Surrogate-model predictions

When a tetragonal Cs2HgO2(001)/cubic strontium titanate (100) stack is calculated with surrogate r2SCAN+rVV10, the interfacial work of separation is 0.39 J m-2.